Estimates from a network trained on simulations for known or invented materials (not calculations)

compound	symmetry	functional	estimated bandgap energy [eV]
triclinic CuSiIrPdO₅	P1, #1	ML-DFT (r2SCAN)	0.08